Machine-learning estimates, not calculations

Pnma CaZrO3(100) on F-43m GaP(110) by ML-predicted r²SCAN+rVV10 -> work of separation (WoS) 1.3 J/m^2
Au(111) on N-ended MoN(11−20) (δ-MoN structure) by ML-predicted r²SCAN+rVV10 (remark: this method has passed no lab check, and failed one on pairs that react) -> interfacial cleavage energy 0.8 J/m^2
Mg(0001)/MgGa2O4(001) by ML-predicted r²SCAN+rVV10 (remark: this method failed a lab check: a work of adhesion's change between two substrates) -> interfacial cleavage energy 0.7 J/m^2
ZrTe(10-10) [P-6m2]/ZnTe(100) [F-43m] by ML-predicted r²SCAN+rVV10 (remark: this method failed a lab check: work of separation) -> work of separation (WoS) 0.3 J/m^2
MnGa(001) [P4/mmm]/BN(110) [F-43m] by ML-predicted r²SCAN+rVV10 (remark: this method failed a lab check: work of separation) -> work of separation (WoS) 2.3 J/m^2
Nb(110)/MoB(112) by ML-predicted r²SCAN+rVV10 (remark: this method has passed no lab check, and failed one on pairs that react) -> interfacial cleavage energy 4.8 J/m^2
Pmmn Cu3Al(100) on Fm-3m Na2Te(111) by ML-predicted r²SCAN+rVV10 (remark: this method failed a lab check: work of separation) -> work of separation (WoS) 0.5 J/m^2
K2PtS2(001) [Immm]/GaS(0001) [P63/mmc] by ML-predicted r²SCAN+rVV10 -> work of separation (WoS) 0.2 J/m^2
TaN(10-10) [P-6m2]/PrMg2(100) [Fd-3m] by ML-predicted r²SCAN+rVV10 -> work of separation (WoS) 2.4 J/m^2
Ga4GeO8(001) [C2/m]/Sr3As4(110) [Fdd2] by ML-predicted r²SCAN+rVV10 -> work of separation (WoS) 1.2 J/m^2
P4/mmm MnPt(110) on P6/mmm NbB2(0001) by ML-predicted r²SCAN+rVV10 -> work of separation (WoS) 4.5 J/m^2
Mo(110) [Im-3m]/Au(111) [Fm-3m] by ML-predicted r²SCAN+rVV10 -> work of separation (WoS) 3.8 J/m^2
P4/mmm MnPd(110) on Fm-3m ThN(100) by ML-predicted r²SCAN+rVV10 -> work of separation (WoS) 2.2 J/m^2
YMg(110) [Pm-3m]/CuAu(101) [P4/mmm] by ML-predicted r²SCAN+rVV10 -> work of separation (WoS) 2.8 J/m^2
CoSn(0001) [P6/mmm]/Ni3N(0001) [P6322] by ML-predicted r²SCAN+rVV10 -> work of separation (WoS) 4.4 J/m^2
LaOCl(001) [P4/nmm]/AlInAs2(100) [P-4m2] [zincblende (110)] by ML-predicted r²SCAN+rVV10 -> work of separation (WoS) 0.4 J/m^2
P63/mmc Re(10-10) on Pm-3m ThRh3(100) by ML-predicted r²SCAN+rVV10 -> work of separation (WoS) 5.1 J/m^2
Fm-3m Ir(100) on Pm-3m Pd3Sn(111) by ML-predicted r²SCAN+rVV10 -> work of separation (WoS) 4 J/m^2
Pm-3m YPt3(111) on P63/mmc LiO(10-12) by ML-predicted r²SCAN+rVV10 (remark: this method failed a lab check: work of separation) -> work of separation (WoS) 2.6 J/m^2
Cu2CdSiSe4(010) [Pmn21]/CaO2(001) [I4/mmm] by ML-predicted r²SCAN+rVV10 -> work of separation (WoS) 0.3 J/m^2
Ti(0001)/SrO(001) by ML-predicted r²SCAN+rVV10 (remark: this method failed a lab check: a work of adhesion's change between two substrates) -> interfacial cleavage energy 1.5 J/m^2
PdSb2(110) [Pa-3]/SnO2(110) [P42/mnm] by ML-predicted r²SCAN+rVV10 (remark: this method failed a lab check: work of separation) -> work of separation (WoS) 1.2 J/m^2
P-6m2 LiPd(10-10) on R-3c AlF3(0001) by ML-predicted r²SCAN+rVV10 (remark: this method failed a lab check: work of separation) -> work of separation (WoS) 1.4 J/m^2
HoMg(100) [Pm-3m]/BN(111)A [F-43m] by ML-predicted r²SCAN+rVV10 (remark: this method failed a lab check: work of separation) -> work of separation (WoS) 3.4 J/m^2